formula & symmetry & theory & result \\
\hline
orthorhombic Au3Cu2Pd3(1 3 0) surface & Immm, no. 71 & ML-RPBE & adsorption energy of H by RPBE -0.3 eV \\
tetragonal GaFeGe2(1 0 1) surface & P4_2/mnm, no. 136 & ML-RPBE & adsorption energy of N by RPBE 0.4 eV \\